Neither calculated nor measured, every value below is a machine-learned model's estimate of what the named method would find. Some random noise has been added.

ML-estimated HSE06 puts the binding energy (cost of moving the two defects far apart, all species neutral) for the Co-on-Si substitution in the first coordination shell of the Mo_i defect in ZrSiO4 at 6.41 eV.
ML-estimated HSE06 predicts the incremental interstitial binding energy for a single Co interstitial added to the B2V cluster in silicon (remark: all defects neutral) to be about 3.1 eV.
For Ta at an interstitial site and the O interstitial on neighbouring sites in zinc-blende InP, ML-estimated HSE06 gives the neutral-state binding energy as 2.0 eV.
For the binding energy (energy released when two neutral defects form a neutral pair) for La occupying one Si site next to one Na atom in an interstitial position in SiGe (F-43m), the ML-estimated HSE06 value is 2.3 eV.
For a system consisting of the Mn interstitial and the Sc_Si substitutional defect side by side in SiGe (F-43m), the ML-estimated HSE06 binding energy (drop in energy from two distant neutral defects to one neutral pair) is 2.02 eV.
Using ML-estimated r2SCAN, we find that the segregation energy for substitutional Ge at the interface that Si(111) forms with Sb (remark: an idealized interface) is about 0.3 eV.
Density functional theory with ML-estimated HSE06 puts the complex binding energy (sum of the two neutral formation energies minus that of the neutral pair) for a vacancy on the Ga sublattice directly beside a single P atom replacing Ga in GaAs at 2.4 eV.
We consider an extra H atom between lattice sites held at a vacancy with four Zn on neighbouring lattice sites in germanium (remark: all defects neutral), for which the ML-estimated HSE06 binding energy of the added interstitial is about 2.35 eV.
For the pair binding energy (neutral charge states, negative if unbound) of germanium with a substitutional Sb atom sitting right next to N on the Ge sublattice, ML-estimated HSE06 yields about 1.4 eV.
The ML-estimated HSE06 trapping energy (energy released when the neutral cluster binds one more neutral interstitial) for the complex formed when the S interstitial joins the vacancy-dopant cluster Te4V in Ge (Fd-3m) is 0.7 eV.
For the trapping energy (energy released when the neutral cluster binds one more neutral interstitial) for silicon containing the Pt_i defect attached to a single Ge3V defect, the ML-estimated HSE06 value is about 4.4 eV.
The value we adopt for the ML-estimated HSE06 interstitial detachment energy (cost of moving the added interstitial far from the cluster, all species neutral) of a vacancy whose nearest neighbours include one Be in silicon with the Al interstitial attached is 5.0 eV.
Next is GeO2 (P42/mnm) with a vacancy on the O sublattice sitting right next to Cu on the Ge sublattice, where ML-estimated HSE06 puts the pair dissociation energy (energy needed to split the neutral pair into isolated neutral defects) at 3.8 eV.
ML-estimated HSE06 association energy (energy released on pairing, with all species neutral) for substitutional H on the O site with an interstitial vanadium atom as its nearest neighbour in Sc2O3: 1.68 eV.
Going by ML-estimated HSE06, the interstitial trapping energy for one Mn atom in an interstitial position bound to the N4V complex in Si (remark: all defects neutral) should be about 0.68 eV.
Checked the ML-estimated HSE06 pairwise binding energy for Ag at a site normally held by Si and a single Y atom replacing Si side by side in Si (remark: all defects neutral) and got about 1.87 eV.
The entry for silicon containing Au at an interstitial site and Re on a host lattice site as nearest neighbours records the ML-estimated HSE06 defect binding energy (pair and separate parts all uncharged, positive means bound) as 1.2 eV.
